Estimates from a network trained on simulations for materials that may not exist:

Crystal & Space group & System & Method & Remark & Result \\
\hline
Mg4P2O9 & P-3c1 & Mg migration by the interstitial mechanism, charge: 2, path: the easiest & ML-r2SCAN on a learned potential's paths & - & E$_m$ 1.73 eV \\
Cs2H6TeO6Cl2 & P21/c & - & ML-r2SCAN meta-GGA & - & modulus of rigidity 8.3 GPa \\
Co$_2$FeAl (111)/BeAl$_2$O$_4$ (010) Schottky contact & - & - & ML-r2SCAN+rVV10 with HSE06 band edges & this method failed a lab check & φ$_{Bn}$ 3.54 eV \\
Sc$_2$Te$_2$Pd$_3$S$_{12}$ & Imm2 & v$_{\mathrm{Pd}}^{×}$ center, palladium chemical potential at its upper limit & ML-r2SCAN+rVV10 & - & formation energy 2.14 eV \\
TiAl (101)–α-cristobalite-structured SiO$_2$ (101) interface & - & - & ML-r2SCAN+rVV10 with HSE06 band edges & - & φ$_{Bn}$ 3.28 eV \\
Al$_{0.875}$In$_{0.125}$As/GaAs on InP(001) & - & - & ML-HSE06 + SOC & this method failed a lab check & VBO (In$_{0.125}$Al$_{0.875}$As relative to GaAs) -0.54 eV \\
Sr$_3$(GaO$_3$)$_2$ (10$\bar{1}$1) surface & R$\bar{3}$c & from the bulk band edges & ML-HSE06 hybrid DFT & - & ionization potential 5.66 eV \\
NbPd$_3$ (001)/Na$_2$Se (111) Schottky contact & - & - & ML-r2SCAN+rVV10 with HSE06 band edges & this method failed a lab check & φ$_{Bn}$ 0.08 eV \\